Surrogate-model predictions

compound	method	remark	work per unit area to separate the interface into two free surfaces [J m-2]
TiN(100)/SmRh(100) junction	estimated r2SCAN+rVV10	-	2.8
ZrSi₂(021)/RbHoS₂(101̄4) junction	estimated r2SCAN+rVV10	this method failed a lab check: work of separation	0.6
I4122 CdAs2(100) on Fm-3m Be2C(111)	estimated r2SCAN+rVV10	-	0.6
SrPd₂(100)/YIr₂(110) junction	estimated r2SCAN+rVV10	-	2.9
Hf₅Al₃N(101̄0)/ZrMo₂(100) junction	estimated r2SCAN+rVV10	-	3.9
NiSi₂(111)/NaTmS₂(0001) junction	estimated r2SCAN+rVV10	this method failed a lab check: work of separation	0.7
Ag₂SeO₄(011)/InAs(110) junction	estimated r2SCAN+rVV10	-	0.9
YbHg(110)/TaSe₃(102̄) junction	estimated r2SCAN+rVV10	-	1.9
HoMg(100)/NdS₂(100) junction	estimated r2SCAN+rVV10	this method failed a lab check: work of separation	2
LaYO₃(001)/HfS₃(001) junction	estimated r2SCAN+rVV10	-	0.6
RuO₂(101)/MnAl(001) junction	estimated r2SCAN+rVV10	-	3.9
Na₃OCl(100)/AgTaF₆(001) junction	estimated r2SCAN+rVV10	-	1.1
AlInAs₂(112) [zincblende (110)]/As₂Se₃(010) junction	estimated r2SCAN+rVV10	-	0.4
I41/amd Mg2NF(001) on Fm-3m PbSe(100)	estimated r2SCAN+rVV10	-	1.1
C2/m NbTe2(20-1) on Pm-3m TiRe(110)	estimated r2SCAN+rVV10	-	2.2
YAg(100)/Bi₂Se₃(0001) junction	estimated r2SCAN+rVV10	this method failed a lab check: work of separation	3.3